NbKSe<sub>2</sub> (space group P6<sub>3</sub>/mmc) | ML-r2SCAN | total infrared intensity 229 km/mol
Sr<sub>3</sub>SeTe<sub>2</sub> (space group P-4) | ML-r2SCAN | total infrared intensity 978 km/mol
In<sub>4</sub>ZnP<sub>4</sub>S (space group R3m) | ML-r²SCAN+rVV10 and r²SCAN | total infrared intensity 3660 km/mol
Sr2CoUO6 (space group Fm-3m) | ML-r²SCAN+U and HSE06 | total infrared intensity 8891 km/mol
Sr<sub>2</sub>BN<sub>2</sub>I (space group R-3m) | ML-r2SCAN | total infrared intensity 3488 km/mol
V<sub>2</sub>Ca<sub>2</sub>O<sub>7</sub> (space group C2/m) | ML-r2SCAN | total infrared intensity 11593 km/mol
Y3GaO6 (space group Cmc21) | ML-r2SCAN | total infrared intensity 7677 km/mol
La2O3 (space group P1) | ML-r2SCAN | total infrared intensity 4941 km/mol
Bi<sub>2</sub>Mg<sub>2</sub>O<sub>5</sub> (space group P2<sub>1</sub>/c) | ML-r2SCAN | total infrared intensity 7215 km/mol
C<sub>8</sub>H<sub>14</sub>N<sub>4</sub>NiO<sub>8</sub> (space group C2/c) | ML-r2SCAN | total infrared intensity 17351 km/mol
FrSr2IO6 (space group R3) | ML-r2SCAN | total infrared intensity 5047 km/mol
KCN<sub>2</sub>H (space group P-1) | ML-r2SCAN | total infrared intensity 2800 km/mol
Cu<sub>2</sub>In<sub>2</sub>Sb<sub>2</sub>Te<sub>4</sub>S (space group P-1) | ML-r²SCAN+rVV10 and r²SCAN | total infrared intensity 2661 km/mol
AlInCu<sub>2</sub>Se<sub>4</sub> (space group I-4) | ML-r2SCAN | total infrared intensity 1447 km/mol
Sr<sub>2</sub>SiS<sub>4</sub> (space group Pnma) | ML-r²SCAN+rVV10 and r²SCAN | total infrared intensity 2492 km/mol
Ca2NiN2 (space group I4/mmm) | ML-r²SCAN and HSE06 | total infrared intensity 4020 km/mol
WNa<sub>6</sub>O<sub>6</sub> (space group R-3m) | ML-r2SCAN | total infrared intensity 6808 km/mol
P<sub>2</sub>TeS<sub>6</sub> (space group R3) | ML-r²SCAN+rVV10 and r²SCAN | total infrared intensity 6304 km/mol
Ga<sub>2</sub>NaFr<sub>3</sub>F<sub>10</sub> (space group C222) | ML-r2SCAN | total infrared intensity 2913 km/mol
Mg<sub>6</sub>Na<sub>2</sub>SbAsO<sub>12</sub> (space group P2<sub>1</sub>/c) | ML-r2SCAN | total infrared intensity 12334 km/mol
La<sub>2</sub>SiO<sub>5</sub> (space group P2<sub>1</sub>/c) | ML-PBEsol | total infrared intensity 6726 km/mol
SrLa3Fe3CrO12 (space group R3) | ML-r²SCAN+U and HSE06 | total infrared intensity 27060 km/mol
Lu2Cu2O5 (space group Pna21) | ML-r²SCAN and HSE06 | total infrared intensity 5482 km/mol
V<sub>2</sub>Ti<sub>3</sub>O<sub>9</sub> (space group C2/c) | ML-r²SCAN+U and HSE06 | total infrared intensity 26288 km/mol
PO<sub>3</sub>Br (space group P2<sub>1</sub>2<sub>1</sub>2<sub>1</sub>) | ML-r²SCAN+rVV10 and r²SCAN | total infrared intensity 4819 km/mol
GeTiO<sub>4</sub> (space group P2/c) | ML-r2SCAN | total infrared intensity 8727 km/mol
BaLa2Si2O7F2 (space group P-1) | ML-r2SCAN | total infrared intensity 8893 km/mol
B<sub>22</sub>P<sub>3</sub>S<sub>4</sub> (space group P-3m1) | ML-r²SCAN and PBEsol+U | total infrared intensity 2183 km/mol
Ti<sub>8</sub>Sr<sub>4</sub>Po<sub>5</sub>Te<sub>15</sub> (space group Cmcm) | ML-r²SCAN and HSE06 | total infrared intensity 5548 km/mol
InScRbKS<sub>4</sub> (space group I4cm) | ML-r²SCAN+rVV10 and PBEsol+U | total infrared intensity 2602 km/mol
PdBaTeO<sub>6</sub> (space group P312) | ML-r2SCAN | total infrared intensity 4926 km/mol
Ca4B6O12Te (space group I-43m) | ML-r2SCAN | total infrared intensity 23031 km/mol